# Predictions of a model fitted to DFT for real and hypothetical materials

Q: What does ML-r²SCAN+rVV10 give for amorphous Al₀.₆₉La₀.₂₅Ta₀.₀₆Ox (remark: a learned potential made the glass)?
A: The formation energy relative to the pure elements is -3.38 eV per atom.

Q: What does ML-r²SCAN+rVV10 give for monoclinic TaCo₃Si₂Ni₆ in P2, no. 3?
A: The shear elastic modulus is 90 GPa.

Task: estimate the ML-r²SCAN with HSE06 band edges result for Ga₂AsP(001) covered by TaPd₂ (remark: this method failed a lab check).
Answer: n-type Schottky barrier height 1.05 eV

Task: estimate the ML-r²SCANh result for orthorhombic Mo₂Sb₂O₁₁ in Cmc2₁, no. 36.
Answer: predicted energy band gap 3.00 eV

Q: What does ML-r²SCAN+U give for orthorhombic BaSrYBiO₆ in P222, no. 16?
A: The shear elastic modulus is 68 GPa.

Task: estimate the ML-r²SCAN+rVV10 result for triclinic C₁₂H₁₆FNO₄ in P-1, no. 2.
Answer: CBM effective mass 9.0 m0

Q: What does ML-r²SCAN+rVV10 give for RaCaZnBi2 in Cmc21?
A: The CBM effective mass is 0.200 m0.

Q: What does ML-r²SCAN give for a neutral vanadium-site vacancy (v_V) in monoclinic Ti₄VPd in C2/m, no. 12 (V-rich)?
A: The E_form is 1.86 eV.

Q: What does ML-r²SCAN give for tetragonal Ag₃Ni₂F₇ in I4/mmm, no. 139?
A: The static relative permittivity is 13.9.

Q: What does ML-HSE give for tantalum-site titanium (TiTa) in monoclinic Mg₂TaN₃ in C2/m, no. 12 (remark: further charges may be stable)?
A: The charge-state transition level (0/-) referenced to the VBM is 0.00 eV.

Task: estimate the ML-r²SCAN result for trigonal CsY(SeO₄)₂ in P-3, no. 147 (at 300 K).
Answer: phonon thermal conductivity of the isotopically pure crystal 0.83 W/m-K

Task: estimate the ML-r²SCAN+rVV10 result for a (001) slab of monoclinic SmAs₃Se₆ in P2₁/m, no. 11 (remark: 4f levels left out).
Answer: ionisation energy 5.42 eV

Task: estimate the ML-r²SCAN+rVV10 result for amorphous Zr–Sb–Se (28 at.% Zr, 42 at.% Sb and 30 at.% Se) (remark: a learned potential made the glass).
Answer: formation energy relative to the pure elements -0.59 eV per atom

Q: What does ML-GGA-PBEsol give for Nb5W2 in R-3m?
A: The resistivity ρ at 300 K is 12.1 μΩ·cm.

Q: What does ML-r²SCAN with HSE06 band edges give for 4H-SiC(000-1) covered by MoB (remark: this method failed a lab check)?
A: The n-type Schottky barrier height is 1.24 eV.

Q: What does ML-r²SCAN+rVV10 give for triclinic Cd₂Be₃Se₄S in P1, no. 1?
A: The effective mass (holes) is 0.78 m0.

Task: estimate the ML-r²SCAN+rVV10 with HSE06 band edges result for P on S's site in Pd3Ge2S8 in P-3m1 (remark: further charges may be stable).
Answer: charge-state transition level (0/-) referenced to the VBM 0.98 eV

Task: estimate the ML-r²SCAN+rVV10 with HSE06 band edges result for monoclinic tungsten trioxide-structured WO₃(001) covered by RuAl(110).
Answer: n-type Schottky barrier height 0.14 eV

Q: What does ML-r²SCAN with HSE06 band edges give for a silver-site vacancy (VAg) in monoclinic silver chromium disulfide (AgCrS₂) in P2/m, no. 10 (remark: further charges may be stable)?
A: The charge-state transition level (0/-) referenced to the VBM is 0.05 eV.

Q: What does ML-r²SCAN+U give for the Cs_Sc + Sc_Cs antisite pair in tetragonal CsScO₂ in P4/nmm, no. 129 (charge: 0)?
A: The formation energy of a pair of neighbouring anti-site defects is 3.67 eV.

Q: What does ML-r²SCAN+U give for monoclinic Sr₂LaCe₂C₃O₉F₇ in P2₁/m, no. 11?
A: The shear elastic modulus is 37.7 GPa.

Task: estimate the ML-r²SCAN result for trigonal Ta₃NbGa₈ in P3m1, no. 156.
Answer: ħω_p 3.05 eV

Task: estimate the ML-r²SCAN result for Ca8PdSnAu2 in P2/m.
Answer: bulk modulus B 32.4 GPa

Task: estimate the ML-r²SCAN result for MgAl2SnO6 in R3.
Answer: shear elastic modulus 119 GPa

Task: estimate the ML-r²SCAN+rVV10 result for CaY2Se4 in P2/m.
Answer: effective mass (holes) 0.73 m0

Q: What does ML-r²SCAN give for a Pb₃Co gate on a-Al₂O₃ (remark: a learned potential made the glass)?
A: The unrelaxed work of separation is 0.23 J/m^2.

Task: estimate the ML-r²SCAN on a learned potential's paths result for Pt migration by the vacancy mechanism in Co2NiPt in Ama2 (path: the easiest).
Answer: migration barrier 1.61 eV

Q: What does ML-r²SCAN give for the (100) surface of LiZn4H5(BH4)4 in P4/nmm?
A: The surface energy σ is 0.07 J/m^2.

Task: estimate the ML-r²SCAN result for hexagonal TiFe₂SmC₂ in P6₃/mmc, no. 194.
Answer: bulk modulus B 148 GPa

Q: What does ML-RPBE give for a (112) slab of tetragonal SrNd₂FeSe₅ in I4/mcm, no. 140?
A: The oxygen adsorption energy calculated with the RPBE functional is 0.25 eV.

Q: What does ML-r²SCAN give for a neutral nickel-site vacancy (VNi) in tetragonal Sc₅CoNi₃Pt₉ in P4/mmm, no. 123 (Ni-rich)?
A: The E_form is 0.87 eV.

Task: estimate the ML-HSE06+SOC result for Zn0.8125Cd0.1875S/ZnSe0.75Te0.25 on Zn0.6875Mg0.3125S(001) (remark: this method failed a lab check).
Answer: conduction-band offset (ZnSe₀.₇₅Te₀.₂₅ minus Zn₀.₈₁₂₅Cd₀.₁₈₇₅S) 0.15 eV